Surrogate-model predictions

Ta2B(001) covered by Na(100) | ML-estimated r2SCAN+rVV10 | W_sep 1.25 J/m²
CeO2(111) covered by SrNiF6(11-20) | ML-estimated r2SCAN+rVV10 | W_sep 0.98 J/m²
Sb2Se3(100) covered by ZnSe(100) | ML-estimated r2SCAN+rVV10 | W_sep 0.38 J/m²
Pnma PtSi(101) on Fm-3m Co2MnAl(111) | ML-estimated r2SCAN+rVV10 | W_sep 3.92 J/m²
Pm-3m NdHg(100) on Fm-3m Au(111) | ML-estimated r2SCAN+rVV10 | W_sep 2.88 J/m²
Pt3Sn(111) on NiSi2(110) (fluorite structure) | ML-estimated r2SCAN+rVV10 (remark: this method has passed no lab check, and failed one on pairs that react) | W_sep 2.9 J/m²
In(001) covered by Ti3O(0001) | ML-estimated r2SCAN+rVV10 | W_sep 2.74 J/m²
SiO2(001) [P4_12_12] covered by TiC(100) | ML-estimated r2SCAN+rVV10 (remark: this method failed a lab check: work of separation) | W_sep 1.88 J/m²
Fm-3m NbN(100) on P4/mmm MnIr(110) | ML-estimated r2SCAN+rVV10 | W_sep 2.96 J/m²
TaSb2(001) covered by TaNi3(001) | ML-estimated r2SCAN+rVV10 | W_sep 4.11 J/m²
interface between Li(110) and Ru-ended RuSi(111) (caesium chloride type) | ML-estimated r2SCAN+rVV10 (remark: this method has passed no lab check, and failed one on pairs that react) | W_sep 2.53 J/m²
YPd3(110) covered by Fe3O4(100) | ML-estimated r2SCAN+rVV10 | W_sep 2.34 J/m²
interface between Ca(111) and SiO2(111) (α-cristobalite structure) | ML-estimated r2SCAN+rVV10 (remark: this method failed a lab check: a work of adhesion's change between two substrates) | W_sep 1.81 J/m²
P6/mmm NdGa2(0001) on I-42m Cu2CdSiTe4(110) | ML-estimated r2SCAN+rVV10 (remark: this method failed a lab check: work of separation) | W_sep 1.94 J/m²
Nb3Pt(110) covered by TiB(101) | ML-estimated r2SCAN+rVV10 | W_sep 5.36 J/m²
Ca(110) covered by MnIr(110) | ML-estimated r2SCAN+rVV10 | W_sep 2.62 J/m²
PaAs2(001) covered by AuZn(100) | ML-estimated r2SCAN+rVV10 | W_sep 1.59 J/m²
K3OI(100) covered by ZnO(10-10) | ML-estimated r2SCAN+rVV10 | W_sep 1.62 J/m²
SrHBr(001) covered by Nd2S3(101) | ML-estimated r2SCAN+rVV10 | W_sep 0.33 J/m²
ZnGa2O4(110) covered by Rh2S3(001) | ML-estimated r2SCAN+rVV10 | W_sep 1.34 J/m²
interface between Pd(001) and VB(111) (CrB type) | ML-estimated r2SCAN+rVV10 (remark: this method has passed no lab check, and failed one on pairs that react) | W_sep 4.31 J/m²
P4/mbm Hf3Si2(100) on P41212 Ti5Si4(101) | ML-estimated r2SCAN+rVV10 | W_sep 3.79 J/m²
P21/c ZrO2(11-1) on F-43m BAs(100) | ML-estimated r2SCAN+rVV10 | W_sep 1.62 J/m²
ThS2(001) covered by rhombohedral Ga2O3(0001) | ML-estimated r2SCAN+rVV10 | W_sep 1.45 J/m²
NdSF(001) covered by Ag(110) | ML-estimated r2SCAN+rVV10 (remark: this method failed a lab check: work of separation) | W_sep 0.96 J/m²
La2Si2O7(011) covered by PrH2(110) | ML-estimated r2SCAN+rVV10 (remark: this method failed a lab check: work of separation) | W_sep 1.23 J/m²
interface between Ca(001) and Mg-ended MgB2(0001) (aluminium diboride type) | ML-estimated r2SCAN+rVV10 (remark: this method has passed no lab check, and failed one on pairs that react) | W_sep 1.24 J/m²
VB2(10-11) covered by HfGe2(001) | ML-estimated r2SCAN+rVV10 | W_sep 2.37 J/m²
P6/mmm TaB2(10-12) on Immm Ti3B4(001) | ML-estimated r2SCAN+rVV10 | W_sep 4.85 J/m²
PbClF(001) covered by In(001) | ML-estimated r2SCAN+rVV10 (remark: this method failed a lab check: work of separation) | W_sep 0.27 J/m²
Fe3Al2Si4(010) covered by CrO2(110) | ML-estimated r2SCAN+rVV10 | W_sep 2.86 J/m²
IrO2(110) covered by ZrRh3(100) | ML-estimated r2SCAN+rVV10 | W_sep 3.98 J/m²